# Approximate values from a learned model for real and hypothetical materials (not calculations)

formula	symmetry	case	method	result
Ca$_2$Mg$_2$Ge$_4$O$_{11}$	Pm, #6	-	ML-r²SCAN shifted to the HSE06 gap	theoretical maximum power conversion efficiency of a 0.5 μm thick solar cell from direct absorption 2.2 %
As2Se2O	R-3m	(0001) surface	ML-r²SCAN+rVV10	half the trace of the surface stress tensor (tensile positive) 0.08 N/m